AcPbPt in P6_3/mmc, (10-10) slab by ML-DFT-PBEsol -> work function 3.6 eV